| Formula | Symmetry | System | Theory | Remark | Transition level above valence band (+1/0) [eV] |
|---|---|---|---|---|---|
| Zn3In2Se6 | R3 | Al on Zn's site | ML-r2SCAN+rVV10 with HSE06 band edges | further charges may be stable | 1.83 |
| BiOCl | P4/nmm | substitutional selenium on the chlorine site (Se_Cl) | ML-r2SCAN+rVV10 with HSE06 band edges | further charges may be stable | 1.12 |
| AgSbS3 | R-3 | sulfur vacancy (V_S) | ML-DD-RSH-CAM | further charges may be stable | 0.80 |
| YAl3C3 | P6_3/mmc | carbon vacancy (V_C) | ML-r2SCAN with HSE06 band edges | further charges may be stable | 0.64 |